Estimates for ideal, clean interfaces

formula	method	remark	work of separation [J/m2]
Ibam SiS2(100) on Fdd2 PtF4(010)	ML-estimated r2SCAN+rVV10	-	0.48
P-6m2 ZrTe(10-11) on P63/mmc K3P(10-10)	ML-estimated r2SCAN+rVV10	this method failed a lab check: work of separation	0.79
BaSnO3(100) deposited on AgGaS2(101)	ML-estimated r2SCAN+rVV10	-	1.14
P21/c Pt5Se4(001) on P-4m2 CdZnTe2(100) [zincblende (110)]	ML-estimated r2SCAN+rVV10	this method failed a lab check: work of separation	0.79
SiTe2(0001) deposited on Co2MnSi(111)	ML-estimated r2SCAN+rVV10	-	3.11
Ir(001) on OsB2(110) (ruthenium diboride structure)	ML-estimated r2SCAN+rVV10	this method has passed no lab check, and failed one on pairs that react	5.05
Ti2O(01-11) deposited on Cu3Al(100)	ML-estimated r2SCAN+rVV10	-	3.08
Pd13Te3(100) deposited on KH(100)	ML-estimated r2SCAN+rVV10	this method failed a lab check: work of separation	1.23
Cc Ga2Se3(010) on I-42d CuGaS2(101)	ML-estimated r2SCAN+rVV10	-	0.45
cubic TaN(100) deposited on Pt3Si(10-1)	ML-estimated r2SCAN+rVV10	-	2.83
P63/mmc ZrNi3(10-10) on Im-3m Na(110)	ML-estimated r2SCAN+rVV10	-	1.54
Nb2O5(110) covered by Ta(110)	ML-estimated r2SCAN+rVV10	this method failed a lab check: a work of adhesion's change between two substrates	2.54